Estimated by a model fitted to DFT

## orthorhombic Ga(001) on a cubic TiIr₃(100) substrate
ML-r2SCAN+rVV10 results
W_sep: 4.39 J/m²

## cubic LaPt₂(110) on a cubic YP(100) substrate
ML-r2SCAN+rVV10 results
W_sep: 2.11 J/m²

## cubic CoSi₂(110) on a tetragonal AgInTe₂(110) substrate
ML-r2SCAN+rVV10 results
remark: this method failed a lab check: work of separation
W_sep: 1.31 J/m²

## cubic UO₃(100) on a tetragonal InGaAs₂(001) [zincblende (100)] substrate
ML-r2SCAN+rVV10 results
W_sep: 0.84 J/m²

## cubic ScPt(110) on an orthorhombic CsPbBr₃(010) substrate
ML-r2SCAN+rVV10 results
remark: this method failed a lab check: work of separation
W_sep: 1.09 J/m²

## Ir(111) on MoB(112) (α-MoB structure)
ML-r2SCAN+rVV10 results
remark: this method has passed no lab check, and failed one on pairs that react
W_sep: 4.97 J/m²

## tetragonal W₅Si₃(110) on a cubic NaCl(110) substrate
ML-r2SCAN+rVV10 results
remark: this method failed a lab check: work of separation
W_sep: 0.71 J/m²

## Sr(111)/LiYF₄(112) (scheelite type) interface
ML-r2SCAN+rVV10 results
remark: this method failed a lab check: a work of adhesion's change between two substrates
W_sep: 0.51 J/m²

## tetragonal Ta₂Ni(110) on an orthorhombic ScAlN₂(100) [wurtzite (11-20)] substrate
ML-r2SCAN+rVV10 results
remark: this method failed a lab check: work of separation
W_sep: 3.58 J/m²

## monoclinic TiS₃(101̄) on a cubic Rb₂PtCl₆(110) substrate
ML-r2SCAN+rVV10 results
W_sep: 0.27 J/m²

## Sr(111)/Si-terminated La₂SiO₅(010) (X1 oxyorthosilicate type) interface
ML-r2SCAN+rVV10 results
remark: this method failed a lab check: a work of adhesion's change between two substrates
W_sep: 0.79 J/m²

## hexagonal Re(0001) on a cubic Mo₃Ga(110) substrate
ML-r2SCAN+rVV10 results
W_sep: 5.21 J/m²

## cubic YRh₂(100) on an orthorhombic GdAlO₃(001) substrate
ML-r2SCAN+rVV10 results
remark: this method failed a lab check: work of separation
W_sep: 1.98 J/m²

## hexagonal AlN(101̄0) on an orthorhombic Ag₂SO₄(111) substrate
ML-r2SCAN+rVV10 results
W_sep: 1.71 J/m²

## Fddd RuGa2(001) on P42/nmc HfO2(101)
ML-r2SCAN+rVV10 results
W_sep: 1.09 J/m²

## Cmcm CaAg(001) on Pm-3m KZnF3(100)
ML-r2SCAN+rVV10 results
remark: this method failed a lab check: work of separation
W_sep: 1.4 J/m²

## I4/mmm TiGa3(001) on I-42d CuInS2(110)
ML-r2SCAN+rVV10 results
remark: this method failed a lab check: work of separation
W_sep: 1.67 J/m²

## Pnma LaAsTe(100) on I4/m Ga2Te5(101)
ML-r2SCAN+rVV10 results
W_sep: 0.7 J/m²

## P63/mmc AgCoO2(10-10) on Cmcm BaPdS2(110)
ML-r2SCAN+rVV10 results
W_sep: 0.83 J/m²

## monoclinic Nb₂Se₃(101̄) on an orthorhombic Pd₇Se₄(100) substrate
ML-r2SCAN+rVV10 results
W_sep: 1.15 J/m²

## tetragonal Ba₂ZnN₂(101) on a tetragonal ZnF₂(110) substrate
ML-r2SCAN+rVV10 results
W_sep: 0.69 J/m²

## Ag(001) on MoN-ended MoN(11−20) (δ-MoN structure)
ML-r2SCAN+rVV10 results
remark: this method has passed no lab check, and failed one on pairs that react
W_sep: 2.24 J/m²

## orthorhombic Cu₂GeTe₃(121) on a cubic Pt(100) substrate
ML-r2SCAN+rVV10 results
W_sep: 2.9 J/m²

## hexagonal SrAgP(101̄2) on a monoclinic SrAl₄O₇(100) substrate
ML-r2SCAN+rVV10 results
W_sep: 0.97 J/m²